# Surrogate-model predictions for real and hypothetical materials

orthorhombic Co3Ga2Sn4Ti3 (space group Pmn21, no. 31) | ML-r2SCAN | energy of formation -0.28 eV per atom